ML-r2SCAN + SOC predicts that CsLaTiS4 (#11) has a spin splitting of the valence band of 0.00 meV.

ML-r2SCAN+rVV10 shifted to the HSE06 gap gives C6H19N4O7P (#4) a direct contribution to the absorption coefficient at 589 nm of 0.0 per μm.